Machine-learned estimates follow: all values approximate what the named method would give, and none is a calculation or measurement. Some random noise has been added.

Within the surrogate r2SCAN approximation, the bulk-to-interface transfer energy (dopant energy at the best interface site minus that in the semiconductor) for In at a site normally held by Si at the interface of Si(001) with an overlayer of ScRh3 (remark: an idealized interface) takes the value -1.0 eV.
Here the interfacial segregation energy (energy at the preferred interface site, taking the semiconductor interior as zero) for Pd at an interstitial site at the interface of Si(111) with an overlayer of YSb (remark: an idealized interface) is given by surrogate r2SCAN as -2.06 eV.
In this work, the best-site segregation energy (interface minus semiconductor interior) for a single Zn interstitial at the interface between Cr (bcc) and Ge(001) (remark: an idealized interface) at the surrogate r2SCAN level is -2.7 eV.
Surrogate r2SCAN segregation energy (minimum dopant energy over interface sites minus its energy within the semiconductor) for Ni at an interstitial site sitting between the Rh film and the Si(111) surface (remark: an idealized interface): -2.1 eV.
In this work, the bulk-to-interface segregation energy for a single As atom replacing Si at the interface that Si(001) forms with K (bcc) (remark: an idealized interface) at the surrogate r2SCAN level is about -1.3 eV.
Evaluating the best-site segregation energy for Te substituting for Si at the boundary between Si(110) and a film of ErSi (CrB type) (remark: an idealized interface) with surrogate r2SCAN gives about -2.0 eV.
Using surrogate r2SCAN, we find that the dopant segregation energy for an extra Li atom between lattice sites in the interfacial region of PtGe2/Si(001) (remark: an idealized interface) is about -0.42 eV.
